Estimated by a model fitted to DFT

ML-estimated r2SCAN+rVV10 gives I4/mmm TaNi2(001) on P-3m1 HfS2(0001) (remark: this method failed a lab check: work of separation) a work per unit area to separate the interface into two free surfaces of 1.6 J/m². ML-estimated r2SCAN+rVV10 gives strontium pyroniobate (010) on top of antimony trisulfide (100) a work per unit area to separate the interface into two free surfaces of 0.3 J/m². ML-estimated r2SCAN+rVV10 gives niobium tetratelluride (110) on top of cadmium metaarsenate (10-11) (remark: this method failed a lab check: work of separation) a work per unit area to separate the interface into two free surfaces of 0.4 J/m². ML-estimated r2SCAN+rVV10 predicts that bcc tungsten(110) on top of lanthanum disilicate (011) (remark: this method failed a lab check: work of separation) has a work per unit area to separate the interface into two free surfaces of 1 J/m². ML-estimated r2SCAN+rVV10 predicts that lead(110) on top of fcc cobalt(100) has a work per unit area to separate the interface into two free surfaces of 2.4 J/m². ML-estimated r2SCAN+rVV10 gives iridium oxide (101) on top of technetium(10-10) a work per unit area to separate the interface into two free surfaces of 4.4 J/m². ML-estimated r2SCAN+rVV10 predicts that ruthenium(0001) on top of Ag2BaSnS4(001) (remark: this method failed a lab check: work of separation) has a work per unit area to separate the interface into two free surfaces of 2.3 J/m². ML-estimated r2SCAN+rVV10 predicts that Hf2Ge(112) on top of germanium difluoride (101) (remark: this method failed a lab check: work of separation) has a work per unit area to separate the interface into two free surfaces of 3 J/m². ML-estimated r2SCAN+rVV10 predicts that Pnma SrNbO3(101) on R-3m NaErS2(10-14) (remark: this method failed a lab check: work of separation) has a work per unit area to separate the interface into two free surfaces of 1.8 J/m². ML-estimated r2SCAN+rVV10 predicts that molybdenum mononitride (10-10) on top of thorium monotelluride (110) has a work per unit area to separate the interface into two free surfaces of 3 J/m². ML-estimated r2SCAN+rVV10 gives iron carbide (010) on top of SnSb2Te4(0001) (remark: this method failed a lab check: work of separation) a work per unit area to separate the interface into two free surfaces of 1.6 J/m². ML-estimated r2SCAN+rVV10 predicts that the iridium(001)–hafnium silicate (101) interface (remark: this method failed a lab check: a work of adhesion's change between two substrates) has a reversible work per unit area to separate the interface into two free surfaces of 1.8 J/m². ML-estimated r2SCAN+rVV10 gives dinickel boride (101) on top of tungsten disilicide (110) a work per unit area to separate the interface into two free surfaces of 4.2 J/m². ML-estimated r2SCAN+rVV10 gives calcium(100) on top of iridium oxide (101) a work per unit area to separate the interface into two free surfaces of 3.8 J/m². ML-estimated r2SCAN+rVV10 predicts that SrSn(111) on top of lanthanum antimonide (100) has a work per unit area to separate the interface into two free surfaces of 0.8 J/m². ML-estimated r2SCAN+rVV10 gives the silver(111)–beryllium aluminate (100) interface (remark: this method failed a lab check: a work of adhesion's change between two substrates) a reversible work per unit area to separate the interface into two free surfaces of 1.1 J/m². ML-estimated r2SCAN+rVV10 gives tellurium dioxide (101) on top of BaMg2Bi2(10-11) a work per unit area to separate the interface into two free surfaces of 0.9 J/m². ML-estimated r2SCAN+rVV10 gives bcc tungsten(100) on top of magnesium(10-10) a work per unit area to separate the interface into two free surfaces of 3.2 J/m². ML-estimated r2SCAN+rVV10 gives zirconium nitride (100) on top of trimolybdenum silicide (110) a work per unit area to separate the interface into two free surfaces of 3.2 J/m². ML-estimated r2SCAN+rVV10 predicts that Cmcm YSi(010) on Fd-3m Si(110) (remark: this method failed a lab check: work of separation) has a work per unit area to separate the interface into two free surfaces of 2.2 J/m². ML-estimated r2SCAN+rVV10 gives P4/mmm TiAlN2(110) [rock salt (100)] on I4/mmm NbGa3(001) a work per unit area to separate the interface into two free surfaces of 1.7 J/m². ML-estimated r2SCAN+rVV10 gives trigonal lanthanum oxide (0001) on top of mercuric fluoride (111) a work per unit area to separate the interface into two free surfaces of 1.5 J/m². ML-estimated r2SCAN+rVV10 gives P63/mmc NiSb(10-11) on R-3m Y2C(0001) a work per unit area to separate the interface into two free surfaces of 2.7 J/m². ML-estimated r2SCAN+rVV10 predicts that Fm-3m ScSb(100) on Im-3m V(100) has a work per unit area to separate the interface into two free surfaces of 3.1 J/m².